Compound	Space group	Case	Functional	Remark	Result
YLuO3/KTaO3 on NaSbO3(001)	-	-	an ML model of a dielectric-dependent hybrid + spin-orbit coupling	this method failed a lab check	valence band discontinuity ΔEv (positive if higher in YLuO3) 0.73 eV
Ti7RuFeNi7As8	Pm	-	ML-PBEsol	-	estimated band gap 0.00 eV
Si1−xGex (x = 0.90625)/Si1−xGex (x = 0.25) interface, coherently strained to (001)-oriented InP	-	-	ML-HSE06 + spin-orbit coupling	this method failed a lab check	valence band discontinuity ΔEv (positive if higher in Si0.09375Ge0.90625) 0.37 eV
β-Ga2O3/β-AlGaO3 on β-AlIn0.25Ga0.75O3(001)	-	-	an ML model of a dielectric-dependent hybrid + spin-orbit coupling	this method failed a lab check	conduction band discontinuity ΔEc (positive if higher in β-AlGaO3) 0.93 eV
CaPdV intermetallic	P21/c	neutral vacancy on the Ca sublattice, Ca-rich	ML-r²SCAN	-	E_form 2.34 eV
CsLiHfTeS2	P-1	-	ML-r2SCAN+rVV10	-	CBM effective mass 0.87 m₀
CaGe2P2	P42mc	P vacancy	ML-r2SCAN with HSE06 band edges	further charges may be stable	(1+/0) donor level above the valence band 0.43 eV
Mg2MnPd9 intermetallic	P4/mmm	(100) facet	ML-r²SCAN	-	electron work function 4.55 eV
La2Ti9ZnTc6O34	Pm	-	ML-r²SCAN	-	CBM effective mass 6.6 m₀
amorphous SmDyO3/Si interface	-	-	ML-r2SCAN with hybrid band edges	a learned potential made the glass; this method failed a lab check; 4f levels left out	electron barrier height 1.50 eV
Zn7NbGe4O17F	Pc	O antisite on the F site	ML-HSE06	further charges may be stable	(0/1-) acceptor level above the valence band 1.60 eV
La2IrAu3Ge4	P4mm	-	ML-r²SCAN	-	modulus of rigidity 37.5 GPa